* In0.1875Al0.8125As0.4375P0.5625/AlxGa1−xAs (x = 0.9375) heterostructure, coherently strained to (001)-oriented AlAs0.6875P0.3125: ML-HSE06+SOC (remark: this method failed a lab check) CBO (second layer − the first layer) 0.08 eV
* MgS0.4375Se0.5625/In0.125Al0.875As0.625P0.375 on InAs(110): ML-HSE06+SOC (remark: this method failed a lab check) CBO (second layer − the first layer) -0.35 eV
* In0.8125Al0.1875P0.4375Sb0.5625/InAs heterostructure, coherently strained to (001)-oriented In0.425Ga0.575As: ML-HSE06+SOC (remark: this method failed a lab check) CBO (second layer − the first layer) -0.77 eV
* GaAs1−xSbx (x = 0.5625)/In0.5625Ga0.4375As0.9375P0.0625 heterostructure, coherently strained to (001)-oriented GaAs: ML-HSE06+SOC (remark: this method failed a lab check) CBO (second layer − the first layer) -0.56 eV
* Ge1−xSnx (x = 0.125)/Si1−xGex (x = 0.1875) heterostructure, coherently strained to (001)-oriented Ge: ML-HSE06+SOC (remark: this method failed a lab check) CBO (second layer − the first layer) -0.56 eV
* Cd0.4375Mg0.5625S/Ge on GaAs(110): ML-HSE06+SOC (remark: this method failed a lab check) CBO (second layer − the first layer) 0.00 eV
* In0.4375Al0.5625As0.375Sb0.625/GaAs1−xSbx (x = 0.0625) heterostructure, coherently strained to (001)-oriented GaSb: ML-HSE06+SOC (remark: this method failed a lab check) CBO (second layer − the first layer) -0.87 eV
* In0.125Ga0.875As0.6875Sb0.3125/In0.25Al0.6875Ga0.0625As heterostructure, coherently strained to (001)-oriented In0.5Al0.5As: ML-HSE06+SOC (remark: this method failed a lab check) CBO (second layer − the first layer) 0.51 eV
* GaN/InxAl1−xN (x = 0.0625) heterostructure, coherently strained to (0001)-oriented Mg0.0625Zn0.9375O: ML-HSE06+SOC (remark: this method failed a lab check) CBO (second layer − the first layer) 0.97 eV
* InxGa1−xSb (x = 0.4375)/In0.9375Al0.0625P0.6875Sb0.3125 heterostructure, coherently strained to (001)-oriented GaSb: ML-HSE06+SOC (remark: this method failed a lab check) CBO (second layer − the first layer) -0.31 eV
* InxAl1−xAs (x = 0.25)/InxAl1−xP (x = 0.5) heterostructure, coherently strained to (001)-oriented GaAs: ML-HSE06+SOC (remark: this method failed a lab check) CBO (second layer − the first layer) -0.07 eV
* InxGa1−xAs (x = 0.4375)/InxAl1−xP (x = 0.1875) heterostructure, coherently strained to (110)-oriented GaAs: ML-HSE06+SOC (remark: this method failed a lab check) CBO (second layer − the first layer) 0.26 eV